# Properties predicted by machine learning (not first-principles results)

When Pb$_3$O$_2$Br$_2$ (space group C2/m) is calculated with ML-r²SCAN, the ΔE$_f$ is -1.19 eV/atom. We ran ML-r²SCAN+rVV10 on Si–Sn–Zn–O glass (20.6 at.% Si, 9.4 at.% Sn, 4.9 at.% Zn and 65 at.% O) (remark: a learned potential made the glass) and found that its ρ is 3.67 g/cm³. We ran ML-r²SCAN+rVV10 on ThNBr in bilayer form (remark: this method failed a lab check) and found that its separation work is 0.368 J/m². When Ni6Mo2As2O17 (space group R32) is calculated with ML-r²SCAN+U+rVV10, the electron band mass is 5.7 m_0. When ThAg$_2$Se$_3$ (space group P2$_1$/m) is calculated with ML-HSEsol, the predicted band gap is 1.85 eV. We ran ML-r²SCAN+rVV10 with HSE06 band edges on P-1 HfZrO4(001) [baddeleyite (001)] on P63mc CdS(11-20) and found that its hole barrier from the film into the substrate is -1.49 eV. We ran ML-r²SCAN, quasi-harmonic to first order on Fe$_6$Hf$_5$ (space group P6$_3$/mcm) and found that its α$_V$/3 at 300 K (r2SCAN) is 8.1 ppm/°C. We ran ML-r²SCAN on Zn3Pt on amorphous SiO2 (remark: a learned potential made the glass; this method failed a lab check) and found that its eWF is 3.93 eV. When GeMgOS₂ (space group Pmn2₁, #31) is calculated with ML-HSE06, the predicted band gap is 3.64 eV. We ran ML-r²SCAN+rVV10 on C$_8$H$_{11}$ClCoN$_3$O$_5$P (space group C2/m) and found that its predicted band gap is 1.64 eV. We ran ML-r²SCAN on Rh$_2$CoSe$_4$ (space group Fd-3m) and found that its ΔE$_f$ is -0.48 eV/atom. When Sc$_2$BeS$_4$ (space group Pnma) (temperature: 300) is calculated with ML-r²SCAN, the isotopically pure average lattice thermal conductivity at 300 K (r2SCAN, BTE) is 7.5 W/(m·K).